The numbers that follow are not calculations or measurements: all are machine-learned estimates of what the specified method would give. Some random noise has been added.

Turning to the nearest-neighbour configuration of an extra Cl atom between lattice sites and P at a site normally held by S in MoS2 (P63/mmc), the ML-predicted HSE06 neutral-pair binding energy amounts to 1.51 eV.
Modelling a vacant site bordered by three In in substitutional positions in silicon with interstitial Hf attached with ML-predicted HSE06, one finds that the attachment energy (one extra neutral interstitial joining a neutral cluster, positive if bound) is 1.3 eV.
With ML-predicted r2SCAN, the relaxed separation work (lower of the values for leaving the impurity on the film or on the substrate) for K(110) bonded to TaN-ended tungsten carbide-type TaN(10-11) with S impurities at 1.1e15 cm⁻² in between (remark: not checked against measurements) is 0.9 J/m2.
The ML-predicted HSE06 pair binding energy for the 1NN complex of an extra C atom between lattice sites with the P_C substitutional defect in 4H-SiC (remark: all defects neutral) is 1.4 eV.
In the case of Fe occupying one B site next to the Mg-on-B substitution in BN (P63/mmc), the neutral-state binding energy from ML-predicted HSE06 is 0.96 eV.
For one Na atom in an interstitial position located at the Si(001)/amorphous HfSiO4 boundary (remark: an idealized interface; a learned potential made the glass), the minimum segregation energy (interface minus semiconductor interior, at the most favourable site) at the ML-predicted r2SCAN level of theory is -3.37 eV.
